Estimated by a model fitted to DFT

Compound; Space group; System; Theory; Hopping barrier for long-range diffusion [eV]
SiC; P63mc; Si-site As with an adjacent Si vacancy carrying total charge +2, 4H; ML-r2SCAN; 6.21